Source of all values: a machine-learned model estimating the named method's output, not calculations or measurements. Some random noise has been added.

Estimated HSE06 association energy for neutral defects (> 0 is attractive) for Y incorporated on the Ga sublattice neighboring Ta incorporated on the Ga sublattice (Y<sub>Ga</sub>–Ta<sub>Ga</sub>) in alpha-gallium mononitride: 0.2 eV.
For Os on Si(110) with an interstitial H atom at the interface (remark: an idealized interface), we find the estimated r²SCAN best-site segregation energy to be -1.2 eV.
Note on P on O's site next to interstitial Ru in alpha-quartz GeO2 (P3121): binding energy (positive if they attract) (between neutral defects) with estimated HSE06 is 4.0 eV.
Note that the estimated r²SCAN best-site segregation energy (interface minus semiconductor interior) for one Al atom in an interstitial position at the interface between Yb (fcc) and Si(001) (remark: an idealized interface) is about -2.45 eV.
In estimated HSE06, the binding energy of the complex for neutral defects (positive if bound) associated with the Mn_Si-H_i complex in zincblende SiGe (ordered alloy) is 2.0 eV.
For the neutral-interstitial binding energy for a complex of one vacancy and four S on adjoining lattice sites in diamond cubic Si (Fd-3m) with an extra Zn atom between lattice sites attached, the estimated HSE06 value is about 1.0 eV.
Result for Fe on Cu's site next to interstitial Mo in Cu2O (Pn-3m), estimated HSE06 level, pair binding energy (neutral defects, positive = bound): 2.4 eV.
The value we adopt for the estimated r2SCAN+rVV10 film-substrate work of separation (including relaxation, with the impurity remaining on the surface where it is more stable) of the Bi(0001)-on-tetragonal zirconia-structured ZrO$_{2}$(101) interface carrying 2.00 ML of Si (remark: this method failed a lab check: a work of adhesion's change between two substrates) is about 0.74 J/m2.
Next is a complex of substitutional Cu on the Si site and substitutional Sc on the Si site in zincblende Si0.5Ge0.5 (modeled as an ordered alloy), where estimated HSE06 puts the binding energy of the complex for neutral defects (positive = bound) at about 0.82 eV.
Within estimated HSE06, the incremental interstitial binding energy for the defect in diamond cubic Si (Fd-3m) made by adding interstitial F to the dopant-decorated vacancy In2V (remark: all defects neutral) comes to 2.9 eV.
System: the S_Ge substitutional defect at the a-Ho$_{0.7}$Si$_{0.3}$O$_{1.41}$N$_{0.16}$/Ge(001) interface (remark: an idealized interface; a learned potential made the glass); functional: estimated r²SCAN; bulk-to-interface segregation energy: -1.7 eV.
Evaluating the impurity-modified work of separation for the Co(0001)/Ti-terminated PbTiO$_{3}$(100) interface after the addition of 10.7 Mn atoms per square nanometre (remark: not checked against measurements) with estimated r²SCAN gives 2.4 J/m2.
